All results below come from a machine-learned surrogate that estimates what the named method would give; none is a calculation or measurement. Some random noise has been added.

Based on surrogate HSE06, the pairing energy (neutral defects, positive if bound) for the Re_Si–O_i center in zinc-blende silicon carbide is estimated at 1.2 eV.
The Eb for neutral pair from neutral constituents (energy released on pairing) for a complex of hafnium in an interstitial position and a substitutional tellurium impurity at the carbon site in 3C-SiC (F4̄3m), according to surrogate HSE06, is -0.5 eV.
Going by surrogate HSE06, the binding energy (positive if they attract) (between neutral defects) for a Mo–vacancy defect pair (MoLa–VAl) in rhombohedral LAO should be about 2.48 eV.
The entry for the Cl–Sb complex (Cl_{i}–Sb_{O}) in hexagonal lanthanum oxide (#164) records the surrogate HSE06 E_bind for neutral pair from neutral constituents (> 0 is attractive) as about 0.11 eV.
At the surrogate HSE06 level, the E$_{bind}$ for neutral defects (energy cost of separating the pair) for interstitial F next to interstitial Hf in tetragonal SrTiO3 (I4/mcm) is 3.8 eV.
If you need the association energy for neutral defects (positive if bound) for interstitial Hf next to interstitial Li in rutile GeO2 (P42/mnm), surrogate HSE06 gives about -0.3 eV.
In this work, the association energy (neutral defects, energy released on pairing) for the B-Bi pair (B_Ti–Bi_O) in anatase (TiO2) at the surrogate HSE06 level is 3.6 eV.
Surrogate HSE06 | the Mo_{Zn}–V_{Se} complex in zinc blende ZnSe | binding energy E_b for neutral defects (energy cost of separating the pair) | 1.00 eV
For the As-In pair (As_S–In_W) in tungstenite (WS₂) (P6₃/mmc, hexagonal), the Eb (positive = bound) for neutral pair from neutral constituents expected from surrogate HSE06 is 0.3 eV.
The surrogate HSE06 data give the binding energy (positive if they attract) (between neutral defects) for interstitial Al next to interstitial Zr in beta-Si3N4 (P63/m) as 1.6 eV.
